Estimated by a model fitted to DFT

{"formula": "β-Ga2O3", "case": "1NN complex of an extra Ga atom between lattice sites with the K_Ga substitutional defect", "xc": "ML-HSE06", "reaction energy gain for K_Ga(-2) + Ga_i(+3) → K_Ga–Ga_i(+1) [eV]": 3.06}
{"formula": "3C-SiC", "sg": "F-43m", "case": "nearest-neighbour pair of a single Fe interstitial and Pt occupying one Si site", "xc": "ML-predicted HSE06", "complex binding energy with E_F at the valence band's top [eV]": 1.08}
{"formula": "rutile GeO2", "case": "Hf on Ge's site next to Mn on Ge's site", "xc": "estimated HSE06", "binding energy (positive if they attract) (between neutral defects) [eV]": 0.2}
{"formula": "silicon", "case": "nearest-neighbour pair of a single Au atom replacing Si and interstitial Cl", "xc": "ML-estimated HSE06", "stabilization energy of the pair in Au_Si(0) + Cl_i(+1) → Au_Si–Cl_i(+1) [eV]": 0.85}